Ba7 Cd7 Hf1 I34 Tl2 (P-42m) was studied in ML-r²SCAN+SOC, where its conduction spin splitting equals 0.5 meV. Ge3 Ir4 La2 Sc1 (P-4m2) was studied in ML-r²SCAN, where its bulk over shear modulus equals 2.86. Within ML-r²SCAN+rVV10, La3AlSe6 (Cmc21) is found to have a vibrational free energy (200 K) of -3.0 meV/atom. Within ML-r²SCAN+rVV10, non-crystalline Si25.1Mg10.5Sr1.9O62.5 (remark: a learned potential made the glass) is found to have a mean bond length of 1.818 Å. P4 Pd4 Sn2 Ti1 (P-43m) was studied in ML-r²SCAN, where its elastic constant (C44) equals 35.7 GPa. Cs4NaH5 (R-3m) was studied in ML-r²SCAN+rVV10, where its electron density of states mass equals 1.14 m_e. Within ML-r²SCAN+rVV10, Mn1 Sn1 Te4 (P2/m) is found to have a hydrostatic bulk modulus of 29 GPa. Co6 Ge6 Sr1 (P6/mmm) was studied in ML-r²SCAN, where its interband ε2 (5 eV) equals 13.3. Within ML-r²SCAN, Be1 H4 Sr1 (Cmc21) is found to have a birefringence of 0.042. Within ML-r²SCAN+U and HSE06, SiMnSO6 (P312) is found to have an elastic constant (C13) of 74 GPa. Ca4 Sr3 (I4/mmm) was studied in ML-r²SCAN, where its longitudinal sound speed equals 3.49 km/s. Within ML-r²SCAN+rVV10, O2 S6 V3 W1 (P-6m2) is found to have a vibrational free energy (1000 K) of -234 meV/atom. Within ML-r²SCAN, Mo1 O1 Sb2 (C2/m) is found to have an interband ε2 (1 eV) of 14.3. I1 O2 Sr1 Y1 (Cmcm) was studied in ML-r²SCAN+U shifted to the HSE06 gap, where its refractive index at 589 nm equals 2.00. Within ML-HSE06, F8 Li3 Np1 (P-6) is found to have a predicted least direct gap of 3.24 eV. Cl1 Cr2 La1 O7 (P-1) was studied in ML-r²SCAN shifted to the HSE06 gap, where its refractive index at 589 nm equals 2.18. Ba1 Sb2 Sr1 Zn1 (Cmc21) was studied in ML-r²SCAN+rVV10 and r²SCAN, where its highest polar longitudinal frequency equals 181 cm-1. Within ML-r²SCAN+rVV10, Al2 Br8 Cs1 Tl1 (R-3) is found to have a hole mass (along c) of 7.5 m_e. An oxygen-for-nitrogen substitution (ON) in Mg4 N12 S1 Ta6 (I-43m) (optimal growth conditions for forming the defect) was studied in ML-r²SCAN with HSE06 band edges (remark: further charges may be stable), where its formation energy with Fermi level at valence band top (charge +1) equals -1.94 eV. Within ML-r²SCAN+U shifted to the HSE06 gap, AlZnW2O8 (P2/c) is found to have an efficiency of an ideal solar cell 0.5 μm thick by direct absorption of 21.8 %. Within ML-r²SCAN, Ag1 Cu1 Mg1 Y1 (F-43m) is found to have a reflectance (550 nm) of 50.8 %. Within ML-r²SCAN, Al1 Pt2 Ti2 (P4/mbm) is found to have a density of 10.7 g/cm³. As9 B2 Fe1 O36 Tl6 (C2/m) was studied in ML-HSE06, where its birefringence equals 0.063. Within ML-r²SCAN+rVV10, non-crystalline Si28.4Nb4.2O67.4 (remark: a learned potential made the glass) is found to have a mean coordination of the cations of 4.13. Within ML-r²SCAN, Al2 Ga1 Sr6 (Immm) is found to have a resistivity times mean free path along best axis of 36.7 ×10⁻¹⁶ Ω m². Ag5 Fe1 O4 (Pbca) was studied in ML-r²SCAN+U, where its distance to the next conduction band of its spin equals 0.31 eV. Within ML-r²SCAN, Mg3 S5 Sc16 Sr1 Te15 (I4/m) is found to have an elastic constant (C12) of 34 GPa. Fe1 Ga1 Ti1 (Cmcm) was studied in ML-r²SCAN, where its resistivity times mean free path along worst axis equals 20.5 ×10⁻¹⁶ Ω m². Gd1 O4 Sb1 (C2/c) was studied in ML-HSE06, where its predicted least direct gap equals 4.43 eV. Within ML-r²SCAN+rVV10 and r²SCAN, Cs2SnAs2S6 (P-1) is found to have a hole polaron binding of 78 meV. Within ML-r²SCAN shifted to the HSE06 gap, Fe6 Na3 S2 Se6 Tl1 (P1) is found to have an onset of direct absorption at 1 per μm of 2.02 eV. Th2Rh6Mg (P-3m1) was studied in ML-r²SCAN (remark: probably metallic, and in good metals electrons carry most of the heat), where its minimum lattice thermal conductivity equals 0.675 W/(m K).